| Compound | Space group | Theory | Lowest principal unscreened plasma frequency [eV] |
|---|---|---|---|
| TiNb2O4 | P1 | ML-r2SCAN+U | 0.7 |
| MoCu$_{2}$ | I4$_{1}$/amd | ML-r²SCAN | 3.9 |
| Y3Sc5Al10 | P6/mmm | ML-r²SCAN | 2.5 |
| CoZn$_{2}$Al$_{4}$ | Cmcm | ML-r²SCAN | 3.4 |